Predictions of a model fitted to DFT (not calculations)

According to ML-r2SCAN+rVV10, Ba₃Sr₆V₈As₄Pt₃ (P2₁, #4) has a Debye temp. of 219 K.

According to ML-r²SCAN, La₃Zr₃C₄N₂ (R3̄m, #166) has a Debye temp. of 513 K.

According to ML-r²SCAN, SmNi₂P₂ (I4/mmm, #139) has a Debye temp. of 473 K.

At the ML-r²SCAN level, Nb2VSn (P4/mmm) shows a Debye temp. of 355 K.

According to ML-r²SCAN, Cd₁₂Te₈S₂₇O₉ (P2₁/m, #11) has a Debye temp. of 202 K.

According to ML-r²SCAN, Y₆B₆Ir₁₀Rh₃ (P422, #89) has a Debye temp. of 385 K.

At the ML-r²SCAN level, Os₅N₆ (P6₃/mcm, #193) shows a Debye temp. of 559 K.

According to ML-r²SCAN, LaNi₂In (Fm3̄m, #225) has a Debye temp. of 215 K.

According to ML-r²SCAN, Cs₅Nb₃Rh₃O₁₈ (P1, #1) has a Debye temp. of 262 K.

According to ML-r²SCAN, Y₃CrC₄ (Pm3̄m, #221) has a Debye temp. of 586 K.

According to ML-r²SCAN, BaCaCu2Ge2 (P-3m1) has a Debye temp. of 262 K.

According to ML-r²SCAN, LaAuAs (P63/mmc) has a Debye temp. of 245 K.

According to ML-r²SCAN, AlCr₂Co₄Ni₂Ge₆ (P3m1, #156) has a Debye temp. of 432 K.

At the ML-r²SCAN level, LiBa₃NbO₆ (R3̄c, #167) shows a Debye temp. of 344 K.

At the ML-r²SCAN level, Sb3PPd6S4 (I213) shows a Debye temp. of 213 K.

At the ML-r²SCAN level, NpCu₄Ga₈ (I4/mmm, #139) shows a Debye temp. of 309 K.